Rough figures, taken from calculations and perturbed at random

approximate HSE06 gives the Mn_Ga substitutional defect and an extra N atom between lattice sites side by side in wurtzite GaN a binding energy (positive if they attract) (Mn_Ga(-1) + N_i(+1) → Mn_Ga–N_i(0)) of 1.77 eV.
approximate HSE06 predicts that the first-neighbour pair formed by the Cl-on-O substitution and Ca on the Al sublattice in corundum (Al2O3) (remark: Ca_Al–Cl_O(-2) has rearranged away from the named sites; the host may rearrange around Ca_Al–Cl_O(-2); at or just beyond a band edge in HSE06) has a E_C − ε(0/-2) of 0.04 eV.